Approximate values from a learned model for real and hypothetical materials (not simulated directly)

1. rhombohedral CuS in R-3m, (10-11) surface: ML-r2SCAN+D4 surface energy per unit area 0.5 J m⁻²
2. hexagonal KRh<sub>2</sub>Bi<sub>2</sub> in P-6m2, (0001) surface: ML-r2SCAN+rVV10 surface energy per unit area 0.5 J m⁻²